Output of a DFT surrogate for materials that may not exist (not first-principles results)

GeTe(1 0 1) [#131], from the bulk band edges | ML-HSE06 hybrid DFT | electron affinity: 4.10 eV
Ra2SnO4(0 1 -1) [#1], from the bulk band edges | ML-HSE06 hybrid DFT | electron affinity: 1.22 eV
Fr2Sb3 [Fmmm], (111) surface, from the bulk band edges | ML-HSE06 hybrid DFT | electron affinity: 2.39 eV
Li3VO4(3 1 -2) [#15], from the bulk band edges | ML-HSE06 hybrid DFT | electron affinity: 2.46 eV
PdS2 [C2/c], (100) surface, from the bulk band edges | ML-HSE06 hybrid DFT | electron affinity: 4.93 eV
CaTeO3(1 0 -1) [#14], from the bulk band edges | ML-HSE06 hybrid DFT | electron affinity: 1.86 eV
CaHo10O10S6(0 0 1) [#15], from the bulk band edges | ML-HSE06 hybrid DFT (remark: 4f levels left out) | electron affinity: 2.52 eV
Ba2SrGa6Si3Te12Se6(0 1 -1) [#2], from the bulk band edges | ML-HSE06 hybrid DFT | electron affinity: 3.75 eV